Machine-learning estimates, not calculations

Q: What does estimated r2SCAN+rVV10 give for In(110) [I4/mmm] on RhTe(10-10) [P6_3/mmc]?
A: The interface separation energy is 1.41 J/m².

Q: What does estimated r2SCAN+rVV10 give for Ni2Si(001) [Pnma] on NbIr3(111) [Pm-3m]?
A: The interface separation energy is 4.55 J/m².

Task: estimate the estimated r2SCAN+rVV10 result for Sr(001) on HfSi2(111) (C49 structure) (remark: this method has passed no lab check, and failed one on pairs that react).
Answer: work of interfacial separation per unit area 1.8 J/m²

Q: What does estimated r2SCAN+rVV10 give for MoSi2(110) [I4/mmm] on LaMg(110) [Pm-3m]?
A: The interface separation energy is 2.62 J/m².